Rough figures, taken from calculations and perturbed at random

approximate HSE06 predicts that the complex formed by a Sn substitutional on In and a Zn-on-Ga antisite defect in monoclinic InGaZnO4 in P2/m, monoclinic (long-range-ordered alloy) has an association energy (isolated defects minus complex) for E_F at midgap of 0.34 eV.
approximate HSE06 gives the complex formed by a Mn substitutional on Ga and a vacancy on the Ga sublattice in wurtzite GaN in P63mc, hexagonal an association energy (isolated defects minus complex) for (Mn(Ga)–V(Ga))^{-2} from Mn(Ga)^{-1} + V(Ga)^{-1} of 0.73 eV.